A fitted model's guesses for possibly hypothetical materials (not simulated directly).

Crystal & Theory & Interfacial dipole [eV] \\
\hline
BaMoO$_{3}$(100) on PtP$_{2}$(100) & ML-r2SCAN+rVV10 & -2.35 \\